# Approximate values from a learned model for possibly hypothetical materials (not calculations)

With ML-hybrid DFT (HSE06), we obtain for Y on Se's site in Co3VSe2S2 (Cmm2) (remark: further charges may be stable) an ε(+/0) − E_v of 0.75 eV.
Calculations on the Zn_Li defect in monoclinic ordered Na1.5Li0.5ZrSe3 (No. 12) with ML-r²SCAN+rVV10 with HSE06 band edges (remark: further charges may be stable) yield an ε(+/0) − E_v of 1.83 eV.
Calculations on the V_Se defect in cubic zinc(II) selenide (No. 216) with ML-r²SCAN+rVV10 with HSE06 band edges (remark: further charges may be stable) yield an ε(+/0) − E_v of 1.34 eV.
With ML-r²SCAN+rVV10 with HSE06 band edges, we obtain for manganese on the cerium site in tetragonal SrCe₂Se₄ (I4̄2d) (remark: further charges may be stable) an ε(+/0) − E_v of 0.56 eV.